{"formula": "Se in Ta at 550 K", "xc": "ML-DFT (r2SCAN)", "free energy of grain boundary segregation [eV]": -1.69}
{"formula": "Cd impurity in Ti at T = 800 K", "xc": "ML-DFT (r2SCAN)", "free energy of grain boundary segregation [eV]": -0.25}
{"formula": "Ir impurity in Ru at T = 800 K", "xc": "ML-DFT (r2SCAN)", "free energy of grain boundary segregation [eV]": -0.15}
{"formula": "Mg impurity in Cu at T = 600 K", "xc": "ML-DFT (r2SCAN)", "free energy of grain boundary segregation [eV]": -0.46}
{"formula": "Mo in hcp Co at 800 K", "xc": "ML-DFT (r2SCAN)", "free energy of grain boundary segregation [eV]": -0.25}
{"formula": "Li in Pt at 550 K", "xc": "ML-DFT (r2SCAN)", "free energy of grain boundary segregation [eV]": 0.01}
{"formula": "Pd impurity in Ru at T = 500 K", "xc": "ML-DFT (r2SCAN)", "free energy of grain boundary segregation [eV]": -0.39}
{"formula": "S impurity in Pd at T = 400 K", "xc": "ML-DFT (r2SCAN)", "free energy of grain boundary segregation [eV]": -1.16}
{"formula": "K impurity in Ag at T = 600 K", "xc": "ML-DFT (r2SCAN)", "free energy of grain boundary segregation [eV]": -0.82}
{"formula": "O in Al at 550 K", "xc": "ML-DFT (r2SCAN)", "free energy of grain boundary segregation [eV]": -0.33}
{"formula": "Au impurity in Cu at T = 900 K", "xc": "ML-DFT (r2SCAN)", "free energy of grain boundary segregation [eV]": -0.32}
{"formula": "Sb in Mo at 850 K", "xc": "ML-DFT (r2SCAN)", "free energy of grain boundary segregation [eV]": -1.09}
{"formula": "Sn impurity in Ti at T = 600 K", "xc": "ML-DFT (r2SCAN)", "free energy of grain boundary segregation [eV]": -0.23}
{"formula": "Mn impurity in Ag at T = 600 K", "xc": "ML-DFT (r2SCAN)", "free energy of grain boundary segregation [eV]": -0.01}
{"formula": "B impurity in Ta at T = 650 K", "xc": "ML-DFT (r2SCAN)", "free energy of grain boundary segregation [eV]": -2.61}
{"formula": "Al in Pt at 800 K", "xc": "ML-DFT (r2SCAN)", "free energy of grain boundary segregation [eV]": 0.00}